Estimates, from a fitted model

For each compound: ML-estimated bulk modulus B [gigapascals]; ML-estimated enthalpy of formation [eV/atom]; ML-estimated volume per atom [Å³]
Li₂.₉₁Cs₀.₀₉Sb: 24 -0.69 20.3
YbNiAl₃: 90 -0.56 17.35
CaB₄O₇: 160 -2.93 8.16
Cr₂O₂.₇Se₀.₃: 190 -2.18 10.50
LiCo₂As₂: 69 -0.40 14.43
Fe₂.₁₆Ni₀.₈₄P: 180 -0.41 11.40
Li₉InRe₂O₉ (P2₁/c, no. 14): 80 -2.01 9.94
GeS₁.₉₇Se₀.₀₃: 20 -0.44 24.8
Zn₀.₇₆Be₀.₂₄Te: 54 -0.56 26.6
DyCu₄Ir₈: 240 -0.14 14.58
Ge₀.₀₂Sn₀.₉₈S₂: 29 -0.51 22.8
SnGaSe: 36 -0.54 27.0
SHf₂O₆: 130 -2.94 12.53
K₄Ba₃Pt₂Se₇: 27 -1.44 31.1
Cs₃MnSi₉Sb₅O₃₀: 78 -2.52 15.00
Sr₂Zn: 19 -0.13 39.2